Surrogate-model predictions

Task: estimate the ML-r²SCAN+rVV10 result for Pd$_{5}$B$_{2}$(100) on top of Y$_{3}$Ge$_{4}$(001).
Answer: work of separation 3.14 J/m²

Q: What does ML-r²SCAN+rVV10 give for Sr(10-10) on top of Al(111)?
A: The work of separation is 1.42 J/m².

Task: estimate the ML-r²SCAN+rVV10 result for NiSi(001) on top of RbAlF$_{4}$(001) (remark: this method failed a lab check: work of separation).
Answer: work of separation 0.22 J/m²

Task: estimate the ML-r²SCAN+rVV10 result for corundum-structured Ga$_{2}$O$_{3}$(11−20) with a Cu(001) overlayer (remark: this method failed a lab check: a work of adhesion's change between two substrates).
Answer: work of separation 1.47 J/m²

Task: estimate the ML-r²SCAN+rVV10 result for GaN(10−10) with a Re(0001) overlayer (remark: this method failed its lab check).
Answer: work of separation 2.63 J/m²

Q: What does ML-r²SCAN+rVV10 give for WB$_{2}$(0001) on top of AuZn(111)?
A: The work of separation is 3.32 J/m².

Q: What does ML-r²SCAN+rVV10 give for BaNb$_{4}$O$_{6}$(100) on top of GaAs(110) (remark: this method failed a lab check: work of separation)?
A: The work of separation is 1.36 J/m².

Q: What does ML-r²SCAN+rVV10 give for PdGe(101) on top of HfTe$_{2}$(0001)?
A: The work of separation is 0.8 J/m².

Task: estimate the ML-r²SCAN+rVV10 result for Fm-3m Au(111) on I4/mcm Ta5Si3(211).
Answer: work of separation 3.32 J/m²

Q: What does ML-r²SCAN+rVV10 give for ReB$_{2}$(11−20) with a K(110) overlayer (remark: this method has passed no lab check, and failed one on pairs that react)?
A: The work of separation is 1.44 J/m².

Q: What does ML-r²SCAN+rVV10 give for Ta$_{3}$Al$_{2}$C(110) on top of Ti$_{5}$Se$_{4}$(100)?
A: The work of separation is 1.57 J/m².

Task: estimate the ML-r²SCAN+rVV10 result for LaRu$_{2}$(110) on top of AuZn(110).
Answer: work of separation 3.05 J/m²

Task: estimate the ML-r²SCAN+rVV10 result for MgCu$_{2}$(111) on top of RbNdSe$_{2}$(10-14) (remark: this method failed a lab check: work of separation).
Answer: work of separation 1.02 J/m²

Q: What does ML-r²SCAN+rVV10 give for CuBS$_{2}$(110) on top of BAsO$_{4}$(100)?
A: The work of separation is 0.32 J/m².

Task: estimate the ML-r²SCAN+rVV10 result for Ta$_{2}$Ni(110) on top of WSe$_{2}$(0001) (remark: this method failed a lab check: work of separation).
Answer: work of separation 1.44 J/m²

Q: What does ML-r²SCAN+rVV10 give for Ca(111) on top of Os(0001)?
A: The work of separation is 2.82 J/m².

Task: estimate the ML-r²SCAN+rVV10 result for CoGa$_{3}$(100) on top of Co$_{2}$FeAl(100).
Answer: work of separation 3.95 J/m²

Task: estimate the ML-r²SCAN+rVV10 result for cubic ZrO$_{2}$(111) on top of tetragonal HfO$_{2}$(001).
Answer: work of separation 1.42 J/m²

Q: What does ML-r²SCAN+rVV10 give for In(110) on top of AuBr(001) (remark: this method failed a lab check: work of separation)?
A: The work of separation is 0.3 J/m².

Q: What does ML-r²SCAN+rVV10 give for Rh(100) on top of BaS$_{3}$(001) (remark: this method failed a lab check: work of separation)?
A: The work of separation is 2.9 J/m².

Q: What does ML-r²SCAN+rVV10 give for Pm-3n V3Sb(110) on P-6m2 WN(0001)?
A: The work of separation is 6.77 J/m².

Task: estimate the ML-r²SCAN+rVV10 result for YRh$_{2}$(100) on top of ZrRu(100).
Answer: work of separation 4.42 J/m²

Q: What does ML-r²SCAN+rVV10 give for P4/nmm ThOS(001) on P4/nmm BaHBr(001)?
A: The work of separation is 0.29 J/m².

Q: What does ML-r²SCAN+rVV10 give for cubic HfO$_{2}$(110) on top of GaSb(110)?
A: The work of separation is 0.96 J/m².